Surrogate-model predictions for possibly hypothetical materials (not calculations).

AsSbSe glass (atomic ratio As:Sb:Se = 21:53:26)
functional: ML-r2SCAN+rVV10
remark: a learned potential made the glass
density ρ: 5.7 g cm⁻³

monoclinic Cu$_2$SiS$_3$(010)/cubic DyNiSb(110) heterostructure
functional: ML-r2SCAN+rVV10 with HSE06 band edges
remark: 4f levels left out
valence band lineup (Cu$_2$SiS$_3$ measured from DyNiSb): -0.8 eV